Surrogate-model predictions

fcc Pt (100)/hexagonal Zr₅Al₃C (0001) interface
functional: ML-estimated r2SCAN+rVV10
separation work: 5.57 J m-2

fcc Cu (111)/orthorhombic VB (010) interface
functional: ML-estimated r2SCAN+rVV10
separation work: 3.77 J m-2

I-42d CdSnP2(110) on Immm RbO(001)
functional: ML-estimated r2SCAN+rVV10
separation work: 0.39 J m-2

cubic PtSn₂ (110)/monoclinic Bi₂In₄S₉ (001) interface
functional: ML-estimated r2SCAN+rVV10
remark: this method failed a lab check: work of separation
separation work: 0.68 J m-2

tetragonal PdHg (101)/trigonal HfSe₂ (0001) interface
functional: ML-estimated r2SCAN+rVV10
remark: this method failed a lab check: work of separation
separation work: 0.54 J m-2

trigonal Sm₂O₂S (0001)/orthorhombic KCuO₂ (010) interface
functional: ML-estimated r2SCAN+rVV10
separation work: 0.18 J m-2

C2/c BiVO4(010) on Pnma Sr3SiO(010)
functional: ML-estimated r2SCAN+rVV10
separation work: 1.6 J m-2

tetragonal Mo₂B (101)/cubic CaTe (100) interface
functional: ML-estimated r2SCAN+rVV10
remark: this method failed a lab check: work of separation
separation work: 1.41 J m-2

tetragonal PtS (112)/orthorhombic TcP₃ (100) interface
functional: ML-estimated r2SCAN+rVV10
separation work: 1.99 J m-2

cubic InP (111)B/trigonal CaCd₂Sb₂ (0001) interface
functional: ML-estimated r2SCAN+rVV10
separation work: 1.05 J m-2

tetragonal W₂B (211)/orthorhombic LaAsTe (001) interface
functional: ML-estimated r2SCAN+rVV10
remark: this method failed a lab check: work of separation
separation work: 2.19 J m-2

cubic CoSi (111)/trigonal PtS₂ (0001) interface
functional: ML-estimated r2SCAN+rVV10
remark: this method failed a lab check: work of separation
separation work: 2.37 J m-2

Pm-3m CoAl(100) on I41/a BaMoO4(001)
functional: ML-estimated r2SCAN+rVV10
remark: this method failed a lab check: work of separation
separation work: 1.76 J m-2

γ-AgI (100)/tetragonal Rb₂HgO₂ (001) interface
functional: ML-estimated r2SCAN+rVV10
separation work: 0.27 J m-2

Fm-3m NdS(100) on Cmcm CrB(010)
functional: ML-estimated r2SCAN+rVV10
separation work: 2.81 J m-2

I4/mmm Ba2HfS4(001) on Ama2 Sr2SnS4(010)
functional: ML-estimated r2SCAN+rVV10
separation work: 0.46 J m-2

tetragonal Ti₄O₅ (001)/cubic CaTe (100) interface
functional: ML-estimated r2SCAN+rVV10
remark: this method failed a lab check: work of separation
separation work: 0.85 J m-2

P4/mmm MnAl(001) on F-43m ScNiSb(100)
functional: ML-estimated r2SCAN+rVV10
remark: this method failed a lab check: work of separation
separation work: 2.77 J m-2

Cmcm ScGe2(010) on Fm-3m CeO2(111)
functional: ML-estimated r2SCAN+rVV10
remark: this method failed a lab check: work of separation
separation work: 1.99 J m-2

hexagonal SrCuAs (101̄0)/hexagonal BeO (101̄0) interface
functional: ML-estimated r2SCAN+rVV10
separation work: 0.63 J m-2

Pm-3m ScPd3(100) on P-3m1 Nd2O2Se(01-11)
functional: ML-estimated r2SCAN+rVV10
remark: this method failed a lab check: work of separation
separation work: 1.53 J m-2

cubic Ir (100)/orthorhombic MgTi₂O₅ (001) interface
functional: ML-estimated r2SCAN+rVV10
remark: this method failed a lab check: work of separation
separation work: 1.48 J m-2

Fm-3m CoSi2(111) on Fm-3m Ca(111)
functional: ML-estimated r2SCAN+rVV10
separation work: 3.04 J m-2

rhombohedral InF₃ (0001)/hexagonal BaAgP (0001) interface
functional: ML-estimated r2SCAN+rVV10
separation work: 1.2 J m-2